Estimated by a model fitted to DFT

[estimated HSE06] hexagonal BN, Mg at a B site next to interstitial Cu (remark: shallow levels aren't counted): transition level below conduction band (0/-2) = 0.21 eV
[ML-predicted HSE06] bixbyite Y2O3, Ga_O-W_Y pair (remark: shallow levels aren't counted): +4/+3 level, VBM-referenced = 1.96 eV
[surrogate HSE06] α-Al2O3 [R-3c], S substituting for O as a nearest neighbour of the Zr-on-Al substitution: binding energy (positive if they attract) (Fermi level at mid-gap) = 0.14 eV
[ML-estimated HSE06] ZnO [P63mc], P on O moving with a neighbouring V_O in the +1 charge state, wurtzite: migration energy = 2.07 eV